Estimated by a model fitted to DFT

At the ML-estimated r²SCAN+rVV10 level, a cubic GaAs (111)A/tetragonal LaOF (101) junction shows a work of separation W_sep of 1.1 J m⁻². According to ML-estimated r²SCAN+rVV10, a TiSi2-type RuAl₂ (001)/cubic InSb (111)A junction has a work of separation W_sep of 1.6 J m⁻². At the ML-estimated r²SCAN+rVV10 level, Pm-3m HfRu(100) on P4/nmm PrOI(001) (remark: this method failed a lab check: work of separation) shows a work of separation W_sep of 0.7 J m⁻². According to ML-estimated r²SCAN+rVV10, Pm-3m LaZn(110) on P63/mmc Ru(10-10) has a work of separation W_sep of 3.7 J m⁻². According to ML-estimated r²SCAN+rVV10, P42/mnm FeGa3(001) on I-42d ZnSnSb2(100) has a work of separation W_sep of 1.7 J m⁻². At the ML-estimated r²SCAN+rVV10 level, a hexagonal Sr (0001)/cubic Laves phase YNi₂ (111) junction shows a work of separation W_sep of 1.6 J m⁻². At the ML-estimated r²SCAN+rVV10 level, a cubic NbO (100)/hexagonal WC (101̄0) junction shows a work of separation W_sep of 6.5 J m⁻². At the ML-estimated r²SCAN+rVV10 level, a hexagonal MoC (101̄1)/α-Pt₂Si (101) junction shows a work of separation W_sep of 3 J m⁻².